amorphous Ga40Si21S39 was studied in ML-r2SCAN+D3 (remark: a learned potential made the glass), where its formation energy E$_{f}$ equals -0.4 eV per atom.
the rhombohedral Bi$_{2}$Te$_{2}$S (0001)/orthorhombic Ag$_{3}$PS$_{4}$ (100) interface was studied in ML-r2SCAN+rVV10 with HSE06 band edges, where its valence-band edge of the film above that of the substrate equals 0.3 eV.
Within ML-r2SCAN+rVV10, a triclinic ordered K$_{0.5}$Na$_{1.5}$Mg$_{0.75}$Cd$_{0.25}$GeTe$_{4}$(100) slab (P-1) is found to have an IP of 5.0 eV.
Within ML-r2SCAN+rVV10, I4/mcm Mo5Si3(110) on Fm-3m Al(110) (remark: this method failed a lab check) is found to have an interfacial work of separation of 3.5 J/m^2.